Estimates from a network trained on simulations for possibly hypothetical materials:

Formula; Theory; Valence band offset (ZnS relative to SrH2) [eV]
cubic ZnS(110) on a SrH2(100) substrate; ML-r²SCAN+rVV10 with HSE06 band edges; 0.51